These calculated values have been blurred a little, so none is exact.

The short answer is that the approximate hybrid DFT (HSE06) metastable trap depth E_c − E_t (+1/0) for Al-site Y complexed with a H interstitial in wurtzite aluminium nitride (P6_3mc) is about 1.21 eV.
For a system consisting of Y-site Al complexed with Y-site Ge in cubic yttrium(III) oxide (remark: some electrons of Al_Y–Ge_Y(-3) may be the host's own), the approximate hybrid DFT (HSE06) metastable trap depth E_c − E_t (-2/-3) is about 0.69 eV.
Within approximate hybrid DFT (HSE06), the metastable trap depth E_c − E_t (-1/-2) for Sr-site Na complexed with Ti-site Sc in tetragonal strontium titanium oxide (remark: sensitive to the host's soft mode; the perfect host can distort, which the reference lacks) comes to 3.12 eV.
What does approximate hybrid DFT (HSE06) give for the metastable trap depth E_c − E_t (+1/0) of F on O's site next to Mg on Hf's site in HfO2 (Pca21) (remark: the host may rearrange around F_O–Mg_Hf(+1))? about 4.86 eV.
With exchange and correlation described by approximate hybrid DFT (HSE06), the metastable trap depth E_c − E_t (+2/+1) for La on Al's site next to a vacancy of Al in α-Al2O3 (R-3c) (remark: La_Al–v_Al(+2) can rearrange into a lower defect; the host may rearrange around La_Al–v_Al(+2); La_Al–v_Al can rearrange into a lower defect) is 6.6 eV.
